Surrogate-model predictions

Q: What does estimated HSE06 give for the first-neighbour pair formed by the As-on-N substitution and one S atom in place of a host N atom in w-AlN?
A: The binding energy in the neutral charge state is 0.08 eV.

Task: estimate the ML-estimated r2SCAN result for S on P moving with a neighbouring V_P in charge state -2 in InP (zinc-blende).
Answer: migration barrier 2.37 eV

Task: estimate the ML-HSE06 result for a Li interstitial beside Mg substituting for Hf in polar orthorhombic HfO2.
Answer: pair binding energy (Mg_Hf(-2) + Li_i(+1) → Mg_Hf–Li_i(-1)) 1.04 eV

Q: What does ML-predicted HSE06 give for Ge on Ga's site next to interstitial Fe in zinc-blende GaAs (remark: shallow levels aren't counted)?
A: The +2/+1 thermodynamic level (from VBM) is 0.38 eV.

Q: What does ML-HSE06 give for a nearest-neighbor pair of a Co interstitial and Cl substituting for O in monoclinic ZrO2 (remark: shallow levels aren't counted)?
A: The ε(+2/+1) − E_V is 3.74 eV.

Q: What does estimated HSE06 give for P on S's site next to interstitial Cl in bulk 2H-MoS2?
A: The binding energy associated with P_S(-1) + Cl_i(+1) → P_S–Cl_i(0) is 1.1 eV.

Task: estimate the ML-estimated HSE06 result for Te occupying one O site directly beside a vacancy left by a missing O atom in InGaZnO4 (P2/m) (an ordered alloy) (remark: shallow levels aren't counted).
Answer: (+2/0) level measured from the valence band maximum 2.53 eV

Q: What does ML-HSE06 give for interstitial H next to an extra, interstitial Li atom in wurtzite ZnO (remark: shallow levels aren't counted)?
A: The transition level above valence band (+2/0) is 2.52 eV.

Task: estimate the surrogate HSE06 result for Y occupying one Zr site and Ge at a site normally held by Hf side by side in HfZrO4 (Pc) (an ordered alloy) (remark: shallow levels aren't counted).
Answer: transition level above valence band (0/-1) 0.83 eV

Q: What does estimated HSE06 give for substitutional rhenium on the calcium sublattice paired with interstitial lithium in fluorite CaF2?
A: The reaction energy gain for Re_Ca(+1) + Li_i(+1) → Re_Ca–Li_i(+2) is -0.16 eV.

Q: What does estimated HSE06 give for Ge at a site normally held by Ga with the P_Ga substitutional defect as its nearest neighbour in β-Ga2O3 (remark: shallow levels aren't counted)?
A: The transition level above valence band (+3/+1) is 3.29 eV.

Q: What does surrogate HSE06 give for F on N's site next to Ti on B's site in bulk hexagonal BN (remark: shallow levels aren't counted)?
A: The ε(+1/0) referenced to the valence band edge is 3.59 eV.

Task: estimate the estimated r2SCAN meta-GGA result for interstitial vanadium diffusion in zinc blende gallium(III) antimonide (F-43m, #216) (neutral).
Answer: migration barrier 1.03 eV

Q: What does ML-predicted HSE06 give for one Ga atom in place of a host O atom with substitutional P on the O site as its nearest neighbour in bixbyite In2O3 (remark: shallow levels aren't counted)?
A: The transition level above valence band (+2/0) is 2.23 eV.

Q: What does ML-HSE06 give for Ta on Sc's site next to interstitial Li in cubic Sc2O3 (Ia-3)?
A: The binding energy (positive if they attract) (Ta_Sc(-1) + Li_i(-1) → Ta_Sc–Li_i(-2)) is 0.69 eV.

Task: estimate the surrogate HSE06 result for substitutional Cl on the O sublattice paired with Sc replacing a Sn atom in α-SnO (P4/nmm).
Answer: binding energy, neutral complex from neutral partners 1.08 eV

Task: estimate the ML-DFT-HSE06 result for a pair made of a vanadium interstitial defect and rhenium at the gallium position in 3C-gallium(III) phosphide.
Answer: binding energy (positive if they attract) (Fermi level at the valence band's top) -0.66 eV

Task: estimate the surrogate HSE06 result for substitutional Cd on the La sublattice next to an extra, interstitial Mn atom in hexagonal La2O3 (P-3m1) (remark: shallow levels aren't counted).
Answer: location of ε(-1/-2) above the valence band edge 4.47 eV

Task: estimate the surrogate HSE06 result for the Be_C-Cr_i pair in C (Fd-3m).
Answer: binding energy of the pair in charge state 0 4.95 eV

Q: What does ML-HSE06 give for the -1 state of substitutional I on the Si sublattice diffusing with a Si vacancy in SiC (P63mc) (4H)?
A: The migration energy is 5.12 eV.

Q: What does ML-HSE06 give for Ge on Hf's site next to Y on Hf's site in HfSiO4 (I41/amd) (remark: shallow levels aren't counted)?
A: The energy of the +1/0 transition above the valence band top is 0.07 eV.

Q: What does ML-estimated HSE06 give for N on Si's site next to interstitial Cu in c-Si?
A: The equilibrium binding energy at the valence band's top is 0.12 eV.

Task: estimate the estimated HSE06 result for the 1NN complex of the Hf_Ti substitutional defect with the Cr interstitial in anatase TiO2.
Answer: energy released by the reaction Hf_Ti(0) + Cr_i(0) → Hf_Ti–Cr_i(0) 0.02 eV

Q: What does surrogate HSE06 give for C(i) in the 0 charge state in Si2N2O (Cmc21) (orthorhombic)?
A: The kinetic barrier to long-range diffusion is 1.25 eV.

Q: What does surrogate r2SCAN give for substitutional Mn on the N sublattice diffusing with a N vacancy in TaN (WC-type)?
A: The migration energy is 4.76 eV.

Task: estimate the ML-predicted r2SCAN result for substitutional Ge on the Nb sublattice diffusing with a Nb vacancy in Nb (bcc).
Answer: long-range migration barrier 1.03 eV

Task: estimate the ML-HSE06 result for a nearest-neighbor pair of interstitial nickel and a sodium atom at an interstitial site in corundum (Al2O3).
Answer: binding energy (Fermi level at mid-gap) -0.11 eV

Task: estimate the ML-HSE06 result for P replacing a Si atom next to an extra, interstitial N atom in α-quartz SiO2 (P3221).
Answer: pair binding energy (P_Si(-1) + N_i(-1) → P_Si–N_i(-2)) 0.28 eV

Task: estimate the ML-HSE06 result for a complex of F on the O site and an extra, interstitial Co atom in tetragonal SrTiO3 (remark: shallow levels aren't counted).
Answer: +2/+1 ionization level above the VBM 3.33 eV

Task: estimate the ML-predicted HSE06 result for P on Si's site next to interstitial Cl in zircon-type ZrSiO4 (remark: shallow levels aren't counted).
Answer: ε(0/-2) referenced to the valence band edge 5.64 eV

Task: estimate the estimated r2SCAN result for the interstitial Hf atom in the 0 charge state in Cu2O (cuprite).
Answer: energy barrier for diffusion (excluding formation) 0.86 eV

Q: What does ML-estimated r2SCAN give for the -2 state of the C_O-V_O pair in GeO2 (α-quartz)?
A: The migration barrier is 3.44 eV.